Estimates, from a fitted model

Students should remember that AlTa4S8 has an ML-estimated Vickers hardness H_V of 8.5 GPa.